Throughout this document, values are a machine-learned model's estimates of what the named functional would produce, not calculations or measurements. Some random noise has been added.

Our ML-estimated HSE06 estimate of the binding energy (drop in energy from two distant neutral defects to one neutral pair) for the nearest-neighbour configuration of the N_O substitutional defect and interstitial S in BeO (P63mc) is 3.18 eV.
ML-estimated HSE06 | an adsorbed Zr atom and an empty Mo lattice site in adjacent positions in the monolayer MoTe2 lattice | neutral complex binding energy | 4.22 eV
Next is the Br-on-O substitution as a nearest neighbour of In on the Sn sublattice in litharge-type SnO, where ML-estimated HSE06 puts the pair stabilization energy (energy saved by combining two neutral defects into a neutral complex) at about 1.2 eV.
Note that the ML-estimated HSE06 pairwise binding energy for the Be_Zn substitutional defect and one Zr atom in an interstitial position in adjacent positions in the ZnSe lattice (remark: all defects neutral) is about 0.80 eV.
The ML-estimated HSE06 result for the binding energy (neutral pair relative to its separate neutral parts, positive if bound) of O substituting for S in the first coordination shell of interstitial Fe in bulk 2H-MoS2 is 0.3 eV.
We consider the N-on-Te substitution with interstitial C as its nearest neighbour in zinc-blende ZnTe, for which the ML-estimated HSE06 pair binding energy (neutral charge states, negative if unbound) is 3.6 eV.
ML-estimated HSE06 puts the pair dissociation energy (energy needed to split the neutral pair into isolated neutral defects) for the 1NN complex of Br occupying one O site with a single Mg atom replacing Al in rhombohedral LaAlO3 at about 4.5 eV.
For a system consisting of a single N atom replacing C adjacent to a single Mn interstitial in 4H-SiC, the ML-estimated HSE06 binding energy (separated minus paired, all defects neutral) is about 1.4 eV.
